Estimated by a model fitted to DFT

Formula, Case, Method, Binding energy (positive if they attract) (C_O(0) + Y_Sn(+1) → C_O–Y_Sn(+1)) [eV]
tetragonal SnO, complex formed by Y replacing Sn and C replacing O, estimated HSE, 0.07